Estimated by a model fitted to DFT

estimated r2SCAN+rVV10 run on Pm-3m CuAu3(100) on I-42m Cu2HgGeS4(001) (remark: this method failed a lab check: work of separation) finished: W_sep = 1.3 J m-2
estimated r2SCAN+rVV10 run on cubic C(111) on a hexagonal MgTe(10-10) substrate finished: W_sep = 1.65 J m-2
estimated r2SCAN+rVV10 run on orthorhombic TaB(001) on a hexagonal PtSb(10-10) substrate finished: W_sep = 2.62 J m-2
estimated r2SCAN+rVV10 run on orthorhombic AuSn₄(001) on an orthorhombic ZnCl₂(110) substrate (remark: this method failed a lab check: work of separation) finished: W_sep = 0.4 J m-2
estimated r2SCAN+rVV10 run on cubic Pd(110) on an orthorhombic Cu₂CdSiS₄(110) substrate (remark: this method failed a lab check: work of separation) finished: W_sep = 1.62 J m-2
estimated r2SCAN+rVV10 run on cubic Nb(100) on a cubic Sr₃SnO(100) substrate finished: W_sep = 1.9 J m-2
estimated r2SCAN+rVV10 run on cubic NbFeSb(110) on a tetragonal AgInS₂(101) substrate finished: W_sep = 1.75 J m-2
estimated r2SCAN+rVV10 run on hexagonal Y₅Si₃(0001) on a hexagonal Ta₂GaC(0001) substrate finished: W_sep = 3.82 J m-2
estimated r2SCAN+rVV10 run on hexagonal C(0001) on an orthorhombic FeAl₆(001) substrate finished: W_sep = 0.37 J m-2
estimated r2SCAN+rVV10 run on Pt(111) bonded to Sr-terminated SrZrO₃(010) (remark: this method failed a lab check: a work of adhesion's change between two substrates) finished: W_sep = 1.22 J m-2
estimated r2SCAN+rVV10 run on tetragonal Ni₂B(101) on a cubic BaMoO₃(100) substrate finished: W_sep = 2.33 J m-2
estimated r2SCAN+rVV10 run on I4/mmm Hf3Te2(001) on P42/n Zr3Ge(100) finished: W_sep = 1.43 J m-2
estimated r2SCAN+rVV10 run on hexagonal LaGa₂(0001) on a trigonal Ge₂As₂Te₅(0001) substrate (remark: this method failed a lab check: work of separation) finished: W_sep = 2.22 J m-2
estimated r2SCAN+rVV10 run on cubic RuAl(110) on a tetragonal CdSnAs₂(110) substrate (remark: this method failed a lab check: work of separation) finished: W_sep = 2.47 J m-2
estimated r2SCAN+rVV10 run on cubic Ir(100) on a cubic TmTl(111) substrate finished: W_sep = 4.06 J m-2
estimated r2SCAN+rVV10 run on tetragonal HgCdTe₂(100) [zincblende (110)] on a tetragonal BaTiO₃(110) substrate finished: W_sep = 0.45 J m-2
estimated r2SCAN+rVV10 run on cubic Ta₃Al₂C(100) on a tetragonal TaNi₂(112) substrate finished: W_sep = 5.24 J m-2
estimated r2SCAN+rVV10 run on Ni(111) bonded to SrMoO₄(112) (remark: this method failed a lab check: a work of adhesion's change between two substrates) finished: W_sep = 0.88 J m-2
estimated r2SCAN+rVV10 run on tetragonal Ni₃P(100) on a hexagonal Y₅Si₃(10-10) substrate finished: W_sep = 3.68 J m-2
estimated r2SCAN+rVV10 run on tetragonal Mo₅Ge₃(110) on a rhombohedral BaTiF₆(10-10) substrate (remark: this method failed a lab check: work of separation) finished: W_sep = 0.75 J m-2
estimated r2SCAN+rVV10 run on tetragonal Ir₃Si(110) on a rhombohedral BiI₃(0001) substrate (remark: this method failed a lab check: work of separation) finished: W_sep = 1.24 J m-2
estimated r2SCAN+rVV10 run on Fd-3m LaRu2(111) on Pm-3m KMgF3(100) (remark: this method failed a lab check: work of separation) finished: W_sep = 0.63 J m-2
estimated r2SCAN+rVV10 run on tetragonal V₃B₂(110) on an orthorhombic PtSi(101) substrate finished: W_sep = 4.51 J m-2
estimated r2SCAN+rVV10 run on P4/mmm CoPt(101) on P63/mmc Tl(10-11) finished: W_sep = 2.17 J m-2
estimated r2SCAN+rVV10 run on monoclinic HfTe₃(001) on a cubic Yb(110) substrate finished: W_sep = 1.61 J m-2
estimated r2SCAN+rVV10 run on cubic TbMg(100) on a hexagonal Ta₂AlC(0001) substrate finished: W_sep = 3.31 J m-2
estimated r2SCAN+rVV10 run on hexagonal WN(0001) on a hexagonal YCu₅(11-21) substrate finished: W_sep = 4.45 J m-2
estimated r2SCAN+rVV10 run on cubic ZnAl₂O₄(110) on a cubic CaF₂(110) substrate finished: W_sep = 1.24 J m-2
estimated r2SCAN+rVV10 run on cubic HfRu(100) on an orthorhombic Nb₂C(100) substrate finished: W_sep = 5 J m-2
estimated r2SCAN+rVV10 run on cubic LaMg(110) on a hexagonal MoSe₂(0001) substrate (remark: this method failed a lab check: work of separation) finished: W_sep = 0.96 J m-2
estimated r2SCAN+rVV10 run on orthorhombic PdSi(101) on a hexagonal TaB₂(10-12) substrate finished: W_sep = 3.12 J m-2
estimated r2SCAN+rVV10 run on monoclinic MoO₂(100) on a cubic Fe(110) substrate finished: W_sep = 2.68 J m-2